Q: What does ML-DFT (r2SCAN) give for the (31-1) facet of calcium molybdate (CaMoO4) [C2/m, no. 12]?
A: The ionization potential is 7.2 eV.

Task: estimate the ML-r²SCAN+rVV10 result for the (001) surface of In2(TeO3)3 [Pnma].
Answer: ionization potential 6.0 eV

Q: What does ML-DFT (r2SCAN) give for the (201) facet of NdAsGeO5 [Pbam, no. 55] (remark: 4f levels left out)?
A: The ionization potential is 6.1 eV.

Task: estimate the ML-DFT (r2SCAN) result for the (112) facet of sodium bismuth fluoride (NaBiF4) [P4/mmm, no. 123].
Answer: ionization potential 7.6 eV

Task: estimate the ML-DFT (r2SCAN) result for the (0001) facet of holmium oxysulfide (Ho2O2S) [P-3m1, no. 164] (remark: 4f levels left out).
Answer: ionization potential 5.5 eV

Task: estimate the ML-r²SCAN+rVV10 result for the (001) facet of diphosphorus triselenide (P2Se3) [P21, no. 4].
Answer: ionization potential 5.6 eV

Q: What does ML-r²SCAN+U+rVV10 give for the (112) surface of Cd3Al2O6 [I41md]?
A: The ionization potential is 5.8 eV.

Task: estimate the ML-r²SCAN+rVV10 result for the (11-20) facet of BiAsSe2S [R3m, no. 160].
Answer: ionization potential 5.3 eV